Surrogate-model predictions

With estimated HSE, we obtain for a gold-for-carbon substitution paired with a phosphorus-for-carbon substitution in 4H-carborundum a binding energy (positive if they attract) (Au_C(0) + P_C(+1) → Au_C–P_C(+1)) of 0.19 eV.
With ML-HSE, we obtain for a manganese-for-hafnium substitution paired with copper in an interstitial position in monoclinic hafnium(IV) oxide (space group P2₁/c) (remark: shallow levels aren't counted) a transition level above valence band (+4/+3) of 0.2 eV.